Values estimated by a neural network for real and hypothetical materials.

| formula | theory | remark | result |
|---|---|---|---|
| amorphous Ge–S (34 at.% Ge and 66 at.% S) | ML-r²SCAN+D3 | a learned potential made the glass | predicted gap without tail states 2.30 eV |
| amorphous Al35As36Ta15Y14 oxide | ML-hybrid DFT (HSE06) | a learned potential made the glass | predicted gap with tail states 4.98 eV |